Task: estimate the ML-r²SCAN+rVV10 result for a neutral O vacancy in Fe2(WO4)3 [R-3] (O-rich).
Answer: ΔE_f 4.36 eV

Task: estimate the ML-r²SCAN+rVV10 with HSE06 band edges result for PbSe(110) [Fm-3m] grown on Ga2AsP(100) [P-4m2] [zincblende (110)].
Answer: hole barrier from PbSe into Ga2AsP 0.03 eV

Q: What does ML-r²SCAN+rVV10 give for the HfRu(100) [Pm-3m]/ZnSiN2(010) [Pna2_1] interface (remark: this method failed a lab check)?
A: The work of separation (WoS) is 3.16 J m⁻².

Task: estimate the ML-r2SCAN result for a (10-12)-oriented surface of C3SiTi4 MAX phase.
Answer: electron work function 3.51 eV

Task: estimate the ML-r²SCAN+rVV10 result for the La10Si8O3(10-10) [P6/mmm]/OsAs2(101) [Pnnm] interface (remark: this method failed a lab check).
Answer: work of separation (WoS) 2.50 J m⁻²

Task: estimate the ML-r2SCAN result for a-SiLaON (30.4 at.% Si, 5.8 at.% La, 52.3 at.% O and 11.5 at.% N) (remark: a learned potential made the glass).
Answer: formation energy per atom (ΔE_f) -2.65 eV/atom

Task: estimate the ML-r²SCAN+rVV10, from the Fermi surface result for Sn4TaTi [Cmcm].
Answer: mean intraband plasma frequency 2.90 eV

Q: What does ML-r2SCAN give for La2Pd2Zn3 [C2/m]?
A: The plasma frequency is 3.73 eV.